Surrogate-model predictions for possibly hypothetical materials.

1. trigonal Mo2TeSe3 [P3m1]: ML-r2SCAN+rVV10 (remark: without LO-TO splitting) top zone-centre optical mode 352 cm^-1
2. Sr6GdAl(ScO3)6 [R-3]: ML-r2SCANh (remark: without LO-TO splitting) top zone-centre optical mode 731 cm^-1
3. monoclinic Li3La10Co6Se4S22 [Pm]: ML-r²SCAN (remark: without LO-TO splitting) top zone-centre optical mode 417 cm^-1
4. BaAl2O4 [Fd-3m]: ML-r2SCAN+U (remark: without LO-TO splitting) top zone-centre optical mode 808 cm^-1